Task: estimate the ML-r²SCAN+rVV10 result for amorphous Te49Y28Hf23 oxide (remark: a learned potential made the glass).
Answer: density 6.1 g/cm³